Compound; Space group; System; Theory; Valence band maximum below the vacuum level [eV]
sodium magnesium oxide (Na₂MgO₂); Ibam; (0 2 1) facet; ML-r2SCAN+U; 3.6